ML estimates for real and hypothetical materials (not calculations)

* H20C17O5 (space group P-1), (1-11) surface, from the bulk band edges: ML-r²SCAN VBM depth below vacuum 5.53 eV
* Sc6Bi2Co(111) slab (space group Fm-3m): ML-r²SCAN work function Φ 3.40 eV
* AgZn2FeO4 (space group P4212): ML-HSE06 predicted electronic band gap 2.32 eV
* PdSn3/CdZnTe2 (110) metal-semiconductor junction: ML-r²SCAN interfacial energy 0.52 J m⁻²
* film of ZnSnP2 (101) [I-42d] on PtF4 (100) [Fdd2], lattice match 2: ML-r2SCAN+rVV10 (remark: this method failed a lab check) ideal work of separation (W_sep) 2.41 J m⁻²
* Mn7NiO8 (space group P4/mmm): ML-r2SCAN+U effective mass of holes 1.69 m_0
* Ba8SrCa2 (space group C2/m): ML-r²SCAN ΔH_f 0.02 eV atom⁻¹
* In2GaSn (space group Fm-3m): ML-PBEsol bulk modulus B_0 48.0 GPa
* Sr9Mg3Si3GeSb4N20 (space group P42/n): ML-r2SCAN+rVV10 CBM effective mass 0.42 m_0
* AgTa0.75Sb0.25O3/PbTiO3 heterojunction, pseudomorphic on PrScO3(001): an ML model of a dielectric-dependent hybrid with spin–orbit coupling (remark: this method failed a lab check) conduction band offset of PbTiO3 with respect to AgTa0.75Sb0.25O3 -0.35 eV
* Al0.0625Ga0.9375P0.375Sb0.625/GaAs0.6875Sb0.3125 on GaSb(001): ML-HSE06 with spin–orbit coupling (remark: this method failed a lab check) valence band offset of Al0.0625Ga0.9375P0.375Sb0.625 with respect to GaAs0.6875Sb0.3125 -0.01 eV
* KBaCaYO4 (space group R3m): ML-r2SCAN+rVV10 ΔH_f -3.03 eV atom⁻¹
* TaNi7 (space group C2/m): ML-r²SCAN shear modulus 93 GPa
* Cu2S (101) [P43212]/Ge (110) [Fd-3m] stack: ML-r2SCAN+rVV10 with HSE06 band edges valence band offset of Cu2S with respect to Ge -0.91 eV
* amorphous Ge22As19Te59: ML-HSE06 (remark: a learned potential made the glass) predicted band gap (tail states excluded) 1.32 eV
* SrBe2N2 (space group P-3m1), temperature: 300: ML-r²SCAN isotopically pure average lattice thermal conductivity at 300 K (r2SCAN, BTE) 15.5 W/m-K